{"compound": "RhLa2Ge3", "space_group": "Pmm2", "method": "ML-DFT (r2SCAN)", "plasma frequency [eV]": 2.7}
{"compound": "ZnNbBe3F12", "space_group": "I2_13", "method": "ML-r2SCAN+rVV10", "remark": "without LO-TO splitting", "top optical phonon [cm⁻¹]": 943}
{"compound": "PtMn3", "space_group": "Pm-3m", "system": "(110)-oriented surface", "method": "ML-DFT (r2SCAN)", "adsorption energy of NH3 by r2SCAN [eV]": -0.9}
{"compound": "KMgPO4·H2O", "space_group": "Pc", "method": "ML-DFT (r2SCAN)", "bulk modulus [GPa]": 54}
{"compound": "Pt3Sn(111) on Ti-ended Ti5Si3(10−11) (Mn5Si3 structure)", "method": "ML-r2SCAN+rVV10", "remark": "this method failed a lab check", "work of separation [J/m²]": 4.2}
{"compound": "amorphous As–Sb–Se (11 at.% As, 26 at.% Sb and 63 at.% Se)", "method": "ML-r2SCAN+rVV10", "remark": "a learned potential made the glass", "formation energy [eV/atom]": -0.1}
{"compound": "Mg2CuSi3Pd3Pt4", "space_group": "P63mc", "method": "ML-DFT (r2SCAN)", "shear modulus [GPa]": 51}
{"compound": "Sn2ZnSiO5", "space_group": "P-1", "method": "ML-r2SCAN+rVV10", "mean electron mass [electron masses]": 0.7}
{"compound": "Ga4MgSb4S", "space_group": "R3m", "system": "(11-20)-oriented surface", "method": "ML-r2SCAN+rVV10", "ionization potential [eV]": 4.9}
{"compound": "Ca2Ga2Br", "space_group": "P63/mmc", "system": "(0001) surface", "method": "ML-DFT (r2SCAN)", "work function [eV]": 3.2}
{"compound": "InSb/Cd0.125Mg0.875Te on a (001) InP0.625Sb0.375 substrate", "method": "ML-HSE06+SOC", "remark": "this method failed a lab check", "electron barrier from the first layer into the second [eV]": 1.0}
{"compound": "AlLiO2", "space_group": "P6_3/mmc", "method": "ML-DFT (r2SCAN)", "static permittivity": 11}
{"compound": "Al8VZr3", "space_group": "R3m", "method": "ML-DFT (r2SCAN)", "plasma frequency [eV]": 2.3}
{"compound": "Co(0001) on TiO2(101) (rutile structure)", "method": "ML-r2SCAN+rVV10", "remark": "this method failed a lab check", "work of separation [J/m²]": 1.5}
{"compound": "Ag26Co3Fe3", "space_group": "Amm2", "method": "ML-DFT (r2SCAN)", "plasma frequency [eV]": 4.6}
{"compound": "K2MgCd2Te4", "space_group": "Ibam", "system": "(001) surface", "method": "ML-r2SCAN+rVV10", "ionization potential [eV]": 3.6}